Predictions of a model fitted to DFT for real and hypothetical materials:

With ML-r²SCAN, we obtain for the Au(Pt) alloy at 550 K a ΔG_seg at grain boundaries of -0.06 eV. Calculations on the Co(Ca) alloy at 450 K with ML-r²SCAN yield a ΔG_seg at grain boundaries of -1.51 eV. Calculations on the Cu(I) alloy at 700 K with ML-r²SCAN yield a ΔG_seg at grain boundaries of -1.27 eV. Calculations on the Ti(Au) alloy at 600 K with ML-r²SCAN yield a ΔG_seg at grain boundaries of -0.34 eV. Calculations on the Cu(Re) alloy at 850 K with ML-r²SCAN yield a ΔG_seg at grain boundaries of -0.26 eV. Calculations on the Mo(Rh) alloy at 850 K with ML-r²SCAN yield a ΔG_seg at grain boundaries of -1.22 eV. With ML-r²SCAN, we obtain for the Ir(Ru) alloy at 600 K a ΔG_seg at grain boundaries of -0.07 eV. With ML-r²SCAN, we obtain for the Al(Mn) alloy at 550 K a ΔG_seg at grain boundaries of -0.10 eV.